Q: What does ML-r2SCAN give for KNa2Mg2Br4Cl3 (P42/mnm)?
A: The predicted energy band gap is 4.7 eV.

Task: estimate the ML-r²SCAN+rVV10 result for Mg2HfSe4 (P4_122, No. 91).
Answer: ΔEf -1.5 eV atom⁻¹

Task: estimate the ML-r²SCAN+rVV10 result for TaSi2 (11−21) covered by Ru (0001) (remark: this method failed a lab check).
Answer: interface separation energy 4.9 J/m2

Q: What does ML-HSE06 give for N_O in ordered Ba0.75Sr0.25O (Cmmm, No. 65) (remark: further charges may be stable)?
A: The E(0/-1) - E_VBM is 2.1 eV.

Task: estimate the ML-r²SCAN+rVV10 result for the PtTe/monolayer BiOI contact.
Answer: rigid work of separation 0.2 J/m2

Q: What does ML-r2SCAN give for a (211)-oriented ordered In0.5Ga0.5P surface (I-42d, No. 122)?
A: The VBM depth below vacuum is 5.4 eV.

Task: estimate the ML-r2SCAN result for La3Mg3Sn14 (Im-3m, No. 229).
Answer: mean linear CTE at room temperature 20 ppm/°C

Task: estimate the ML-r²SCAN+D4 result for Sr3OS2 (C2/c, No. 15).
Answer: ΔEf -2.6 eV atom⁻¹

Task: estimate the ML-r2SCAN result for Ir12RuN3 (Pmmm).
Answer: ωp 5.5 eV

Q: What does ML-r²SCAN with HSE06's shift give for amorphous Sb40Ge10Te50 (remark: a learned potential made the glass; this method failed a lab check)?
A: The predicted E_Tauc is 0.5 eV.

Task: estimate the ML model of a learned potential result for a-Ga23S77.
Answer: mass density 2.6 g/cc

Task: estimate the ML-r²SCAN with HSE06 band edges result for a La3Sn7 contact on BeTe (110) (remark: this method failed a lab check).
Answer: n-type barrier height 1.7 eV